| Crystal | Space group | Method | Result |
|---|---|---|---|
| Re3B4 | Immm | ML-r2SCAN, quasi-harmonic to first order | average linear CTE at room temperature (r2SCAN) 4.6 ppm/K |
| Ba2YMn3O7 | Pmmm | ML-r2SCAN, quasi-harmonic to first order | average linear CTE at room temperature (r2SCAN) 12.7 ppm/K |
| TiSi (titanium monosilicide) | Pnma | ML-r²SCAN | average linear thermal expansion coefficient at room temperature 8.1 ppm/K |
| C2H5N3S2 | P21 | ML-r2SCAN, quasi-harmonic to first order | average linear CTE at room temperature (r2SCAN) 24.4 ppm/K |
| Ga35BN36 | P3m1 | ML-r²SCAN | average linear thermal expansion coefficient at room temperature 3.9 ppm/K |
| Sn3PbO8 | C222 | ML-r2SCAN, quasi-harmonic to first order | average linear CTE at room temperature (r2SCAN) 3.0 ppm/K |
| Dy2CoO4 | I41/a | ML-r2SCAN+U | average linear thermal expansion coefficient at room temperature 7.9 ppm/K |
| Cr4MgLa3B16 | Pm | ML-r2SCAN, quasi-harmonic to first order | average linear CTE at room temperature (r2SCAN) 6.6 ppm/K |
| ordered Si0.9375Ge0.0625C | I4/m | ML-r2SCAN+rVV10, quasi-harmonic to first order | average linear CTE at room temperature (r2SCAN) 2.6 ppm/K |
| TlNd3 | Pm-3m | ML-r2SCAN, quasi-harmonic to first order | average linear CTE at room temperature (r2SCAN) 13.6 ppm/K |
| NiSc3 | Pnma | ML-r2SCAN, quasi-harmonic to first order | average linear CTE at room temperature (r2SCAN) 10.9 ppm/K |
| Zr2ScN | R-3 | ML-r²SCAN | average linear thermal expansion coefficient at room temperature 6.9 ppm/K |
| ScTi4Po8 | C2 | ML-r2SCAN, quasi-harmonic to first order | average linear CTE at room temperature (r2SCAN) 14.0 ppm/K |
| Au4ScB | P6/mmm | ML-r2SCAN, quasi-harmonic to first order | average linear CTE at room temperature (r2SCAN) 15.3 ppm/K |
| Cr4Mg9Li12Si12 | C2/m | ML-r2SCAN, quasi-harmonic to first order | average linear CTE at room temperature (r2SCAN) 19.3 ppm/K |
| MgGe2I6 | Pa-3 | ML-r2SCAN, quasi-harmonic to first order | average linear CTE at room temperature (r2SCAN) 27.3 ppm/K |
| Sn2Zn3Y3 | Cmcm | ML-r²SCAN | average linear thermal expansion coefficient at room temperature 13.9 ppm/K |
| Na6SiGe2Te6S3 | P2/m | ML-r²SCAN | average linear thermal expansion coefficient at room temperature 28.5 ppm/K |
| SnAl2MgAs4 | I-4 | ML-r2SCAN+rVV10, quasi-harmonic to first order | average linear CTE at room temperature (r2SCAN) 4.6 ppm/K |
| CaTi4O9 | Pmmn | ML-r²SCAN | average linear thermal expansion coefficient at room temperature 7.6 ppm/K |
| Lu6TeO12 | R-3 | ML-r²SCAN | average linear thermal expansion coefficient at room temperature 7.3 ppm/K |
| In4Ba3O9 | R32 | ML-r²SCAN | average linear thermal expansion coefficient at room temperature 10.2 ppm/K |
| LaGd3Y2Pt3C10 | Amm2 | ML-r2SCAN, quasi-harmonic to first order | average linear CTE at room temperature (r2SCAN) 7.8 ppm/K |
| NiSiO3 | Pm-3m | ML-r2SCAN, quasi-harmonic to first order | average linear CTE at room temperature (r2SCAN) 8.0 ppm/K |
| Zr2HfO6 | Pca21 | ML-r2SCAN, quasi-harmonic to first order | average linear CTE at room temperature (r2SCAN) 7.2 ppm/K |
| Ag3Co9V9Lu5Ge6 | R3m | ML-r2SCAN, quasi-harmonic to first order | average linear CTE at room temperature (r2SCAN) 9.9 ppm/K |
| MgNi2Br6 | Pa-3 | ML-r2SCAN, quasi-harmonic to first order | average linear CTE at room temperature (r2SCAN) 20.1 ppm/K |
| Pa3ThC4 | P4/mmm | ML-r2SCAN, quasi-harmonic to first order | average linear CTE at room temperature (r2SCAN) 6.9 ppm/K |
| VTa | Fd-3m | ML-r²SCAN | average linear thermal expansion coefficient at room temperature 6.6 ppm/K |
| Co2SrSi2 | I4/mmm | ML-r2SCAN, quasi-harmonic to first order | average linear CTE at room temperature (r2SCAN) 10.3 ppm/K |
| GaTi3N4 | R3m | ML-r2SCAN, quasi-harmonic to first order | average linear CTE at room temperature (r2SCAN) 7.8 ppm/K |
| SrF2 (strontium fluoride) | P42/mnm | ML-r²SCAN | average linear thermal expansion coefficient at room temperature 10.7 ppm/K |